Rough figures, taken from calculations and perturbed at random

According to approximate HSE06, a Si vacancy beside a missing O atom in zircon-type HfSiO4 (remark: the host may rearrange around v_O–v_Si(-4); v_O–v_Si(-4) may not be converged; v_O–v_Si can rearrange into a lower defect) has a transition level above valence band (-3/-4) of 6.69 eV.